Machine-learning estimates, not calculations

surrogate r2SCAN+rVV10 predicts that YNiBi(110) with a ScPt3(110) overlayer (remark: this method failed a lab check: work of separation) has a separation work of 3.14 J m⁻².
surrogate r2SCAN+rVV10 gives P6/mmm ThIr5(0001) on R-3c Al2O3(0001) (remark: this method failed a lab check: work of separation) a separation work of 2.11 J m⁻².
surrogate r2SCAN+rVV10 predicts that HfSe3(001) with a Pa(110) overlayer (remark: this method failed a lab check: work of separation) has a separation work of 2.18 J m⁻².
surrogate r2SCAN+rVV10 gives Pm-3m TmAu(100) on F-43m SiC(110) (remark: this method failed a lab check: work of separation) a separation work of 3.47 J m⁻².
surrogate r2SCAN+rVV10 predicts that Pd(001) on a TaN-terminated ε-Fe2N-structured Ta2N(11−21) substrate (remark: this method has passed no lab check, and failed one on pairs that react) has an ideal work of separation (W_sep) of 4.65 J m⁻².
surrogate r2SCAN+rVV10 predicts that HoTl(100) with a NbRh3(110) overlayer has a separation work of 4.58 J m⁻².
surrogate r2SCAN+rVV10 gives VIr3(100) with a Zr5Si3(10-10) overlayer a separation work of 5.72 J m⁻².
surrogate r2SCAN+rVV10 gives P63/mmc Ti2AlN(0001) on Pm-3m FeNi3(111) a separation work of 5.58 J m⁻².
surrogate r2SCAN+rVV10 predicts that Fm-3m TaN(100) on P63/mmc Ti(10-10) has a separation work of 3.89 J m⁻².
surrogate r2SCAN+rVV10 gives ZnSe(110) with a Pt3Ge(112) overlayer (remark: this method failed a lab check: work of separation) a separation work of 1.14 J m⁻².
surrogate r2SCAN+rVV10 predicts that rhombohedral LaAlO3(10-14) with an YRh2(110) overlayer (remark: this method failed a lab check: work of separation) has a separation work of 1.88 J m⁻².
surrogate r2SCAN+rVV10 predicts that VFeSb(110) with a BeTe(110) overlayer has a separation work of 2.11 J m⁻².
surrogate r2SCAN+rVV10 predicts that CaGa2As2(10-14) with a RuGa2(001) overlayer has a separation work of 1.46 J m⁻².
surrogate r2SCAN+rVV10 predicts that LaCu2(10-11) with a Ni3S2(10-11) overlayer has a separation work of 2.25 J m⁻².
surrogate r2SCAN+rVV10 predicts that InAs(110) with a CdSiAs2(101) overlayer has a separation work of 0.69 J m⁻².
surrogate r2SCAN+rVV10 predicts that LaOF(100) with a ZrTe(10-10) overlayer (remark: this method failed a lab check: work of separation) has a separation work of 0.45 J m⁻².